Surrogate-model predictions

Task: estimate the ML-predicted r2SCAN+rVV10 result for a LuVO4(110)/RbTmO2(0001) stack.
Answer: work of separation (WoS) 0.37 J m⁻²

Q: What does ML-predicted r2SCAN+rVV10 give for a Ru2B3(10-10)/CuInSe2(101) stack (remark: this method failed a lab check: work of separation)?
A: The work of separation (WoS) is 1.66 J m⁻².

Task: estimate the ML-predicted r2SCAN+rVV10 result for P4/nmm CuMnAs(001) on Fm-3m YN(100) (remark: this method failed a lab check: work of separation).
Answer: work of separation (WoS) 1.78 J m⁻²

Q: What does ML-predicted r2SCAN+rVV10 give for a Ba2CaWO6(101)/LiO(10-10) stack?
A: The work of separation (WoS) is 1.15 J m⁻².